Estimates, from a fitted model

# ML-estimated enthalpy of formation from the elements [eV/atom]; ML-estimated bulk modulus K [GPa]; ML-estimated melting temperature T_m [K]; ML-estimated modulus of rigidity [GPa]; ML-estimated hardness [GPa]
Ti₃SiS: -1.08 143 2010 81 9.7
P2₁/c P₂Se₂O₉: -1.67 41.7 765 31.9 4.57
SnH₂: 0.20 10.7 299 8.8 1.37
HBrO₃: -0.25 17.3 366 11.4 1.77
Sr₃GeI₂: -1.41 24.5 1394 15.2 1.43
ZnBa₂Se₂Cl₂: -2.16 36.1 1226 18.6 1.50
Li₈GeSe₆: -1.21 32.7 1152 18.3 1.96
CaHgCl4: -1.70 26.1 724 8.7 0.51
WK₂Br₆: -1.27 14.3 806 6.6 0.91
NaCoSe₂: -0.71 53 1106 28.0 2.08
Ag₃Eu: -0.21 53 1033 19.6 1.37
Mn₃Zr: -0.20 123 1629 67 6.9
Cs₇AsS₆: -1.22 14.6 887 6.3 0.79
cesium hexabromobismuthate(III): -1.55 11.4 865 5.7 0.473
Li3Hf4In3F28: -3.48 44.0 1083 26.9 2.87
C2/c Zn₂HfF₈H₁₂O₆: -1.89 38.3 579 16.7 1.60
europium monosilicide: -0.72 54 1597 37.4 3.95
I4/mmm MnHo₁₂: -0.06 43.0 1340 23.9 0.90
NdCsF₄: -3.94 44.3 1209 19.9 1.65
Ag₃BF₆: -1.88 44.7 713 8.5 1.51
Pnma NbH₄ClO₄: -1.56 24.6 613 15.1 1.47
MoAg₂Se₄: -0.26 18.6 813 10.3 1.52
CoGdO₃: -2.59 177 2041 93 11.2
NiNb₂: -0.15 203 1752 69 8.5